{"compound": "Y3Mg3RhCuGa", "space_group": "P-6", "method": "ML-r²SCAN", "DOS at the Fermi level [per eV per atom]": 0.77}